At the ML-r2SCAN+rVV10 level, SiO₂-ZrO₂-ZnO glass (molar ratio 78:20:2) (remark: a learned potential made the glass) shows a mass per unit volume of 2.78 g/cm³.
At the ML-HSE06 level, F₃N₂Na₂PZn in P2₁ shows an estimated energy gap of 4.74 eV.
According to ML-r2SCAN, the (102) surface of ordered Mg₁.₅Hg₀.₅Pt₃F in P4/mmm has a r²SCAN adsorption energy of Cl of -1.58 eV.
According to ML-r2SCAN, SrBiSbN6 in P21 has an ε_s of 16.7.